Rough figures, taken from calculations and perturbed at random.

For a film of TaSi2 on Si(110), with segregated Hf (remark: this method failed its lab check), the Schottky barrier height for holes at the approximate r2SCAN with HSE06 band edges level of theory is about 0.44 eV.
The short answer is that the approximate r2SCAN meta-GGA highest transition-state energy among solute hops for Zr migration by the vacancy mechanism in GaAs (F-43m, zinc-blende, on Ga's site, paired with a vacancy of Ga, charge -2) is 0.46 eV.
Going by approximate HSE06 hybrid DFT, the donor level (1+/0) above Ev for Sr_Hf-Ta_Hf in baddeleyite-type hafnia (remark: the host may rearrange around Sr_Hf–Ta_Hf(+1)) should be 0.67 eV.
Within the approximate HSE06 hybrid DFT approximation, the metastable triple acceptor level (2−/3−) below Ec for B_Si-Sn_Si in α-quartz silica (P3221) (remark: the host may rearrange around B_Si–Sn_Si(-3); B_Si–Sn_Si(-3) may not be converged) takes the value 0.62 eV.
Here the segregation energy relative to bulk silicon for Al substituting for Ge or Si at the Si0.75Ge0.25/Si(001) heterointerface (at a coverage of 1.69 × 10¹⁴ atoms cm⁻²) (remark: the alloy is an ordered stand-in) is given by approximate HSE06 hybrid DFT as -0.23 eV.
In the approximate dielectric-dependent hybrid + spin-orbit coupling description of β-Al0.5Ga1.5O3/β-Al0.75In0.25GaO3 on β-Al0.5Ga1.5O3(001) (remark: this method failed a lab check: barrier for holes), the valence band offset of β-Al0.5Ga1.5O3 with respect to β-Al0.75In0.25GaO3 is 0.02 eV.
In the approximate HSE06 hybrid DFT description of Mn in place of Ga or In at the interface of In0.5Ga0.5As on InP(001) (1.43×10¹⁴ per cm²), the segregation energy from bulk In0.5Ga0.5As is 0.06 eV.
